Estimates only: a machine-learned model predicted what each named method would give, and no value below is a calculation or measurement. Some random noise has been added.

Surrogate r2SCAN interface segregation energy (referenced to the dopant inside the semiconductor, negative if the best interface site attracts it) for Ga occupying one Si site placed at the TaB2 (AlB2 type)-on-Si(110) interface (remark: an idealized interface): about -0.9 eV.
Note that the surrogate r2SCAN segregation energy per atom (most stable interface position minus a position inside the semiconductor) for the V/Ge(001) interface with In substituting for Ge (remark: an idealized interface) is -0.47 eV.
Surrogate r2SCAN | the Ta interstitial at the interface of Ge(111) with an overlayer of NiSi (remark: an idealized interface) | interfacial segregation energy | -2.43 eV
The predicted best-site segregation energy (interface minus semiconductor interior) for one Be atom in place of a host Si atom where ScGe meets Si(110) (remark: an idealized interface), using surrogate r2SCAN, is -1.8 eV.
What does surrogate r2SCAN give for the bulk-to-interface segregation energy of interstitial Mn at an interface site in the ZrNi2Ga/Ge(110) stack (remark: an idealized interface)? -2.9 eV.
The segregation energy (best interface site versus semiconductor bulk, negative values favour pile-up) for one Co atom in an interstitial position at the Si(001) face beneath a layer of amorphous Sc0.6La0.4O1.5 (remark: an idealized interface; a learned potential made the glass), according to surrogate r2SCAN, is about -0.7 eV.
What does surrogate r2SCAN give for the bulk-to-interface transfer energy (dopant energy at the best interface site minus that in the semiconductor) of substitutional C on the Si site where Mo3Ge (A15) meets Si(001) (remark: an idealized interface)? about -0.1 eV.
The predicted interface segregation energy for a single F interstitial in the interfacial region of amorphous Mg0.8Al0.2O1.1/Si(001) (remark: an idealized interface; a learned potential made the glass), using surrogate r2SCAN, is about -2.21 eV.
Density functional theory with surrogate r2SCAN puts the best-site segregation energy for the PdGa5 (relaxed from COD 1522867)/Si(110) heterointerface hosting Be on the Si sublattice (remark: an idealized interface) at -1.55 eV.
